Surrogate-model predictions for materials that may not exist

At the ML-r2SCAN meta-GGA level, Ru₁₃Cr₃Ge₁₆ (R3, #146) shows an energetic preference for ferromagnetism over the lowest-lying alternative ordering of -11 meV per magnetic atom.